Estimates for ideal, clean interfaces

estimated r2SCAN+rVV10 gives cubic YB6(110) on a trigonal Ag2F(10-10) substrate a work of separation (WoS) of 2.9 J m⁻².